A fitted model's guesses:

ML-r²SCAN predicts that La2ZnAl (Pmc21) has an E_f of -0.36 eV atom⁻¹.
ML-r²SCAN predicts that Mo1 Ni2 O5 (C2/m) (remark: without LO-TO splitting) has a highest phonon wavenumber at q = 0 (without LO–TO splitting) of 937 cm-1.
ML-r2SCAN with HSE06 band edges gives the diamond(110)/YTe interface (remark: this method failed a lab check) an electron injection barrier of 4.07 eV.
ML-r²SCAN gives melt-quenched amorphous B0.61Ta0.39O1.89 (remark: a learned potential made the glass) an ε_s of 9.2.
ML-r2SCAN with HSE06 band edges predicts that Li_{Ca} in Ca2 O4 Si1 (I4/mmm) (remark: further charges may be stable) has a (0/-1) level relative to the valence band maximum of 0.89 eV.
ML-r2SCAN+rVV10 gives amorphous Mo53W47 oxide (remark: a learned potential made the glass) a formation energy E_f of -2.17 eV atom⁻¹.
ML-HSE06 with spin–orbit coupling predicts that the Al0.125Ga0.875As/Al0.6875Ga0.3125As0.625Sb0.375 heterojunction, coherently strained to (110)-oriented Ge (remark: this method failed a lab check) has a conduction-band edge of Al0.6875Ga0.3125As0.625Sb0.375 above that of Al0.125Ga0.875As of -0.03 eV.
ML-r2SCAN+rVV10 gives In1 O1 Sn1 Sr1 (P32) (remark: without LO-TO splitting) a highest phonon wavenumber at q = 0 (without LO–TO splitting) of 434 cm-1.
ML-r²SCAN gives a-B10Fe83P7 (remark: a learned potential made the glass; the modulus is about 15% above a fully relaxed glass's) an elastic modulus (E) of 154 GPa.
ML-r²SCAN gives the (20-1) facet of As1 Fe1 Pd1 (P21/m) a surface energy of 0.85 J/m^2.
ML-r2SCAN+rVV10 gives 1L GaSe/ZrN(100) an unrelaxed work of separation W_sep of 1.21 J/m^2.
ML-r2SCAN+U gives the (110) facet of F6 Ir1 Pd1 Tl2 (Fm-3m) an ionization potential of 5.75 eV.
ML-r²SCAN predicts that C2 La1 Na1 O6 (Pmc21) has a conduction-band effective mass of 10.9 m_e.
ML-r2SCAN+rVV10 gives Cl1 Ge5 Sc4 (Cmcm) an intraband plasma frequency of 3.08 eV.
ML-r²SCAN gives Be2 N1 P3 Sn2 (C2) an average lattice thermal conductivity κ_L at 300 K without isotope scattering (Boltzmann transport equation, r2SCAN) of 27.2 W/mK.
ML-r2SCAN with HSE06's shift predicts that melt-quenched amorphous Ti0.6Sr0.16Nb0.15Zr0.09O1.915 (remark: a learned potential made the glass; this method failed a lab check) has an estimated optical band gap E_g from the Tauc plot of 4.21 eV.